Estimates, from a fitted model

# ML-estimated band gap [eV]; ML-estimated Debye temperature [kelvin]; ML-estimated maximum zone-centre phonon frequency [cm^-1]; ML-estimated bulk modulus [gigapascals]; ML-estimated heat conductivity [W/(m K)]
As2Se1.8S1.2 (P21/c): 2.03 180 343 15.8 1.46
BeVAgO4: 2.47 390 986 86 2.02
TlRb1.5Cu1.5Te2: 1.04 150 177 24.2 0.56
GaSe3PS: 2.51 220 494 28.2 1.91
Na2Sb2TeRh2S8: 1.22 240 361 40.0 1.22
AlAs0.58Sb0.42: 1.68 340 367 67 24.4
Cd5(GaSe4)2: 1.90 190 242 44.0 2.35
AgAl0.4Ga0.6O2: 2.68 410 714 172 5.5
Ba3Li3Ga4Sb3O15: 3.72 330 780 63 1.82
Cl6Fe3SbSe2: 1.84 180 355 22.8 1.02
Bi1.95P0.05MgSe4 (R-3m): 0.68 190 243 43.0 0.84
InAs0.81Sb0.19: 0.22 240 219 57 7.7
InV2.85Sb0.15O9 (C2/c): 2.58 330 1039 36.6 3.00
Ga4Ag2S7: 2.91 270 385 54 1.28
BiClMgO2: 3.69 260 641 49.4 2.07
B4P0.6As5.4S18: 2.60 210 822 14.4 2.49
Rb3Sb2Cl9: 2.80 170 307 14.7 0.50
TmTaS4: 1.70 230 402 57 1.94
Al0.46In0.54P: 2.30 370 428 78 16.6
Cu0.5SnNa1.75S3.3Se0.7: 1.71 230 379 28.5 0.85
tetragonal Y4Si2Se3O7 (I4_1/amd): 3.04 390 840 113 3.18
As4HO12Sm: 4.74 380 1353 73 3.03
Cs2Zn0.1Cd2.9B16O28: 4.69 450 1538 64 3.27
Ba1.9Ca0.1MnAg1.86Se2O2: 1.25 210 402 61 1.18